Estimated by a model fitted to DFT

- CuAl(001) grown on orthorhombic BaTiO3(100): ML-predicted r2SCAN+rVV10 (remark: this method failed a lab check: work of separation) W_sep 2.33 J/m²
- I41/amd Sn(101) on I-42d AgGaS2(103): ML-predicted r2SCAN+rVV10 (remark: this method failed a lab check: work of separation) W_sep 0.86 J/m²